Machine-learning estimates for materials that may not exist.

BaCaNiF₇ (P2₁/c) by ML-r2SCAN+U+rVV10 => saturation magnetization 0.084 T
FeNbO4 (P2/c) by ML-r2SCAN+U => largest gap in the vibrational density of states (VDOS) 1 cm⁻¹
Zr₄TiTlGa₂Co₃ (P3̄m1) by ML-r2SCAN meta-GGA => cohesive energy (E_coh) 4.87 eV/atom
Ag₂Ga₂SeS₃ (C2), F_{Se} center, at the chemical potential limit most favorable to the defect by ML-r2SCAN with HSE06 band edges (remark: further charges may be stable) => ΔE_f(q = -1) with the Fermi energy at the VBM 3.28 eV
Ho₂Ni₃Ge₅ (C2/c) by ML-r2SCAN meta-GGA => largest intraband plasma frequency 3.38 eV
Pd2Rh3 (P-4m2) by ML-r2SCAN meta-GGA => Debye velocity 3.20 km s⁻¹
Mn₂₅Ge₉ (Cm) by ML-r2SCAN meta-GGA => ρ 6.96 g/cm³
BaMg₃(CO₃)₄ (R32) by ML-r2SCAN shifted to the HSE06 gap => η_max of an ideal 0.5 μm thick solar cell (direct transitions only) 0.0 %
Y₂Hf₂NbGe₈Au (P2/m) by ML-r2SCAN meta-GGA => transverse contraction ratio 0.256
Sn₃NiIr₂Zn₃ (P6̄2m) by ML-r2SCAN meta-GGA => daylight transmission at 10 nm thickness 28.2 %
R-3m PdCoO2(01-12) on C2/c BiVO4(110) by ML-r2SCAN+rVV10 with HSE06 band edges (remark: this method failed a lab check) => p-SBH 2.21 eV
Pt₅GaAs(100) surface (P4/mmm) by ML-r2SCAN meta-GGA => azimuthally averaged tensile surface stress 1.51 N/m
C₂₈H₈F₁₀Se₄ (P1̄) by ML-r2SCAN+rVV10 => energy separation to the next conduction band 0.81 eV
Mg2Ge2OP3 (R-3m) by ML-r2SCAN meta-GGA => LSPR quality factor −ε′/ε″ (λ = 633 nm) 0.04
Ra₃La(BO₃)₃ (R3̄) by ML-r2SCAN shifted to the HSE06 gap => η_max of an ideal 0.5 μm thick solar cell (direct transitions only) 0.0 %
Rb₂Mo₃S₉(SeS₃) (P6₃), T = 300 K by ML-r2SCAN meta-GGA => frequency at which the normalised accumulated lattice thermal conductivity reaches 50% 28.9 cm⁻¹